These calculated values have been blurred a little, so none is exact

We ran approximate HSE on substitutional Si on the B site adjacent to substitutional Si on the B site in c-BN and found that its (+/0) level relative to the valence band maximum is 4.03 eV.